Estimates, from a fitted model

# ML-estimated elastic stiffness c_12 [GPa]; ML-estimated modulus of elasticity [gigapascals]; ML-estimated highest zone-centre phonon frequency [cm⁻¹]; ML-estimated total thermal conductivity [W/(m K)]; ML-estimated enthalpy of formation from the elements [eV atom⁻¹]
InY$_{3}$, 33.4, 74, 167, 8.1, -0.42
MgRb$_{2}$Cl$_{4}$, 13.0, 27.4, 305, 1.13, -2.30
Hg$_{3}$Se$_{2}$F$_{2}$, 31.3, 38.5, 331, 0.475, -0.89
SnMn, 34.2, 107, 220, 8.5, -0.09
Sm$_{6}$SiTe$_{2}$S$_{9}$, 40.0, 80, 449, 0.85, -1.97
P63/mmc SrRe2, 108, 136, 239, 15.2, 0.18
Er0.75Ta0.25Al2, 47.0, 164, 353, 19.5, -0.47
GaP$_{0.95}$N$_{0.05}$O$_{4}$, 21.8, 66, 1244, 3.38, -2.42
S$_{5}$O$_{4}$F$_{22}$, 3.28, 9.0, 1209, 1.18, -1.79
Al$_{1.99}$Mg$_{0.08}$Ni$_{0.111}$Zn$_{0.629}$Fe$_{0.18}$O$_{4}$, 168, 265, 813, 6.9, -3.04
SeSb, 26.2, 45.7, 199, 1.03, -0.23
PbMg0.2Nb0.8O3, 72, 118, 821, 1.22, -2.29
O$_{6}$SiSr$_{2}$Ti, 122, 300, 830, 6.3, -3.39
cubic K$_{1.8}$Cs$_{0.2}$AgErCl$_{6}$ (Fm-3m), 16.5, 24.7, 301, 0.51, -2.11
LiVMo, 66, 99, 407, 25.7, 0.05
cubic Ta$_{2}$MgPb$_{3}$O$_{9}$ (Pm-3m), 83, 164, 812, 1.68, -2.37
Si0.01Sn0.99Te, 3.91, 59, 47.6, 3.18, -0.30
F, 3.57, 8.9, 1108, 2.33, -0.22
Pd23C6, 158, 133, 611, 25.3, 0.04
CaBe13, 14.7, 225, 844, 55, -0.07
NdSr$_{2}$KF$_{8}$, 41.0, 76, 395, 2.25, -4.11